| formula | space group | case | theory | remark | result |
|---|---|---|---|---|---|
| Ba4Ti3O10 | Fmm2 | Cu incorporated on the Ti sublattice (CuTi), Δμ at the growth limit of lowest defect ΔHf | ML-r2SCAN with HSE06 band edges | further charges may be stable | defect formation energy at mid-gap 0.46 eV |
| Re (0001)/B-ended NbB2 (0001) interface | - | - | ML-r2SCAN+rVV10 | this method failed a lab check | separation work 5.01 J/m2 |